These calculated values have been blurred a little, so none is exact.

For the n-SBH for monolayer MoSSe (Se side down) on Mg(10-10) (remark: this method failed a lab check: a barrier's change between two contacts, against spectra), the approximate r2SCAN+rVV10 with HSE06 band edges value is 0.42 eV.
With exchange and correlation described by approximate r2SCAN with HSE06 band edges, the n-SBH for ZnO (0001) covered by HfGa2 (remark: this method failed its lab check) is about -0.78 eV.
Within approximate r2SCAN with HSE06 band edges, the n-SBH for InGaAs2 (110) covered by WSi2 (remark: this method failed a lab check: a barrier's change between two contacts on one III–V crystal; this method failed a lab check: a barrier's change between two nitrides or other such compounds on Si or Ge) comes to -0.10 eV.
The predicted n-SBH for AlGaN2 (0001) covered by Sc3FeC4 (remark: this method failed its lab check), using approximate r2SCAN with HSE06 band edges, is 0.25 eV.
The n-SBH that approximate r2SCAN+rVV10 with HSE06 band edges assigns to the NaCl (001)/TiN (001) interface is about 1.5 eV.
Turning to the GaN/Si0.8Ta0.2O2.1 interface (remark: a learned potential made the glass; this method failed a lab check: barrier for electrons), the approximate r2SCAN with hybrid band edges electron injection barrier amounts to 3.02 eV.
